Estimated by a model fitted to DFT

estimated r2SCAN+rVV10 gives hexagonal MoSe2 (0001) deposited on layered hexagonal MgMoN2 (0001) an interfacial work of separation of 1.09 J/m^2.

estimated r2SCAN+rVV10 gives orthorhombic Bi2O2S (110) deposited on rhombohedral YOF (0001) an interfacial work of separation of 0.29 J/m^2.

estimated r2SCAN+rVV10 gives 3C-Ag (100) deposited on trigonal SrMg2As2 (0001) (remark: this method failed a lab check: work of separation) an interfacial work of separation of 1.16 J/m^2.

estimated r2SCAN+rVV10 gives cubic YB12 (110) deposited on post-perovskite CaPtO3 (110) (remark: this method failed a lab check: work of separation) an interfacial work of separation of 4.95 J/m^2.

estimated r2SCAN+rVV10 predicts that orthorhombic PtSi (100) deposited on cubic TaC (100) has an interfacial work of separation of 2.4 J/m^2.

estimated r2SCAN+rVV10 gives cubic TaC (100) deposited on cubic TiRu (111) an interfacial work of separation of 3.37 J/m^2.

estimated r2SCAN+rVV10 gives B2 HoHg (100) deposited on orthorhombic perovskite BaTiO3 (100) (remark: this method failed a lab check: work of separation) an interfacial work of separation of 2.77 J/m^2.

estimated r2SCAN+rVV10 predicts that tetragonal CrO2 (100) deposited on body-centered cubic Ta (110) has an interfacial work of separation of 3.93 J/m^2.

estimated r2SCAN+rVV10 gives trigonal TiSe2 (0001) deposited on orthorhombic CoGe2 (110) an interfacial work of separation of 1.04 J/m^2.

estimated r2SCAN+rVV10 predicts that cubic Rb2PtCl6 (100) deposited on cubic Rb2PbCl6 (110) has an interfacial work of separation of 0.14 J/m^2.

estimated r2SCAN+rVV10 predicts that tetragonal CsN3 (110) deposited on orthorhombic ThSe2 (101) has an interfacial work of separation of 0.22 J/m^2.

estimated r2SCAN+rVV10 gives I4/mmm In(110) on Fm-3m NdN(100) (remark: this method failed a lab check: work of separation) an interfacial work of separation of 0.82 J/m^2.

estimated r2SCAN+rVV10 predicts that Pm-3n Cr3Si(110) on P4/mmm MnIr(110) has an interfacial work of separation of 5.13 J/m^2.

estimated r2SCAN+rVV10 predicts that Pm-3m VIr3(100) on Pm-3m ScPt(110) has an interfacial work of separation of 4.38 J/m^2.

estimated r2SCAN+rVV10 predicts that P63/mmc Ho(0001) on Fm-3m LaMg3(111) has an interfacial work of separation of 2.16 J/m^2.

estimated r2SCAN+rVV10 gives Pnma PbBr2(001) on R-3m RbLuSe2(11-20) an interfacial work of separation of 0.7 J/m^2.

estimated r2SCAN+rVV10 gives Fm-3m PtIn2(111) on P63/mmc Hf2S(10-10) an interfacial work of separation of 1.73 J/m^2.

estimated r2SCAN+rVV10 predicts that C49 ZrSi2 (021) deposited on PuBr3-type DyCl3 (001) (remark: this method failed a lab check: work of separation) has an interfacial work of separation of 0.34 J/m^2.

estimated r2SCAN+rVV10 predicts that monoclinic CuAl (11-2) deposited on B2 NdZn (110) has an interfacial work of separation of 2.53 J/m^2.

estimated r2SCAN+rVV10 predicts that Pm-3m CoGa(110) on P63/mcm Hf5Ge3(10-11) has an interfacial work of separation of 3.13 J/m^2.

estimated r2SCAN+rVV10 gives monoclinic Sr2Ru3O10 (10-1) deposited on orthorhombic SiS2 (110) (remark: this method failed a lab check: work of separation) an interfacial work of separation of 0.27 J/m^2.

estimated r2SCAN+rVV10 predicts that cubic NiAl (110) deposited on hexagonal PdTe (10-11) has an interfacial work of separation of 1.99 J/m^2.

estimated r2SCAN+rVV10 gives Sr (111) on Mg-terminated aluminium diboride-type MgB2 (0001) (remark: this method has passed no lab check, and failed one on pairs that react) an interfacial work of separation of 1.12 J/m^2.

estimated r2SCAN+rVV10 gives Y (0001) on Re-terminated rhenium diboride-type ReB2 (0001) (remark: this method has passed no lab check, and failed one on pairs that react) an interfacial work of separation of 3.48 J/m^2.